ML-HSE06 + SOC predicts that Si/Ge0.9375Sn0.0625 on Si(001) (remark: this method failed a lab check) has an electron barrier from the first layer into the second of 0.3 eV.